Machine-learning estimates, not calculations

formula; theory; remark; work of separation [J/m²]
VP(10-10) [P63/mmc]/CuI(100) [F-43m] interface; ML-predicted r²SCAN+rVV10; this method failed a lab check: work of separation; 1.02
YSi(111) [Cmcm]/Si3Ge(112) [P-4m2] [diamond structure (110)] interface; ML-predicted r²SCAN+rVV10; this method failed a lab check: work of separation; 2.32
V5Si3(101) [I4/mcm]/SiO2(10-10) [P3221] interface; ML-predicted r²SCAN+rVV10; this method failed a lab check: work of separation; 3.16
CuAl2(110) [I4/mcm]/V(100) [Im-3m] interface; ML-predicted r²SCAN+rVV10; -; 3.93